| Compound | Space group | Functional | Debye temperature θ$_{D}$ [K] |
|---|---|---|---|
| Ni$_{6}$Ga$_{4}$YLa | #123 | ML-DFT-r2SCAN | 303 |
| In$_{3}$TiNb$_{4}$ | #123 | ML-DFT-r2SCAN | 303 |
| tin(II) bromide iodide | #194 | ML-r²SCAN+rVV10 | 131 |
| Ca$_{5}$B$_{3}$O$_{9}$F | #111 | ML-DFT-r2SCAN | 541 |
| BeCs$_{7}$Si$_{9}$B$_{2}$ | #218 | ML-DFT-r2SCAN | 194 |
| Ta$_{2}$Mn$_{27}$B$_{6}$Rh$_{8}$ | #160 | ML-DFT-r2SCAN | 469 |
| LaSc7HgBi7Ir7 | F-43m | ML-DFT-r2SCAN | 228 |
| Ga$_{3}$Cu$_{2}$Sr | #191 | ML-r²SCAN+rVV10 | 347 |